At the ML-HSE06 level, monoclinic RaVO2(AsO4) in No. 14 shows an electronic permittivity of 3.41.

At the ML-HSE06 level, cubic Mn3AsBr3 in No. 221 shows an electronic permittivity of 5.73.

According to ML-r2SCAN, tetragonal Sn2TiO4 in No. 135 has an electronic permittivity of 6.58.

At the ML-HSE06 level, triclinic Ba2SrSe3O12 in No. 1 shows an electronic permittivity of 2.74.

According to ML-HSE06, monoclinic VAlCrF6 in No. 5 has an electronic permittivity of 2.25.

According to ML-HSE06, monoclinic ScGaSiO5 in No. 14 has an electronic permittivity of 3.21.

At the ML-r2SCAN level, tetragonal AcAg2BTeRuO5 in No. 129 shows an electronic permittivity of 7.94.

According to ML-r2SCAN, monoclinic Ca15Zn2SnTe6S12 in No. 12 has an electronic permittivity by r2SCAN of 5.71.

At the ML-r2SCAN level, orthorhombic MgHg2S3 in No. 44 shows an electronic permittivity by r2SCAN of 6.56.

According to ML-HSE06, NaLiP4Rh2O14 in P1 has an electronic permittivity of 3.28.

At the ML-r2SCAN level, Sr8Cr7O28(SeO4) in P1 shows an electronic permittivity by r2SCAN of 3.20.

According to ML-r2SCAN+rVV10 and HSE06, triclinic C9H9CuNO2S in No. 2 has an electronic permittivity of 3.27.

At the ML-r2SCAN level, LiGaSiO4 in Pna21 shows an electronic permittivity of 2.67.

According to ML-r2SCAN+U and HSE06, orthorhombic Na2MnSi2O6 in No. 58 has an electronic permittivity of 2.53.

According to ML-r2SCAN, cubic Cs2NaYBr6 in No. 225 has an electronic permittivity by r2SCAN of 2.96.

At the ML-HSE06 level, monoclinic Zn5CdS6 in No. 12 shows an electronic permittivity of 6.11.

At the ML-r2SCANh level, Li2Zn3Cu4Sn3S12 in P-1 shows an electronic permittivity of 6.47.

According to ML-r2SCAN and r2SCAN+rVV10, orthorhombic Al8Te7P in No. 50 has an electronic permittivity of 7.03.

At the ML-r2SCAN level, Mg4Ga3Ag3Hg2S12 in I-42m shows an electronic permittivity by r2SCAN of 5.49.

At the ML-r2SCAN level, monoclinic Sb2O2(Se2O5)(SeO3)2 in No. 7 shows an electronic permittivity by r2SCAN of 3.57.

At the ML-r2SCAN level, SnCu2O4 in I41/a shows an electronic permittivity of 6.82.

According to ML-HSE06, Mn2TeO6 in Pbcn has an electronic permittivity of 5.39.

According to ML-HSE06, monoclinic MgSrBeSeO6 in No. 4 has an electronic permittivity of 3.33.

At the ML-HSE06 level, rhombohedral CaMgTe4O14 in No. 160 shows an electronic permittivity of 3.56.